Sr4LaIn2Ir3Pb2 (I-43m)
functional: ML-r2SCAN+rVV10
magnetisation: 0.021 T

Mn2Cr10N5TeI2 (P3m1, no. 156)
functional: ML-r2SCAN
magnetisation: 0.005 T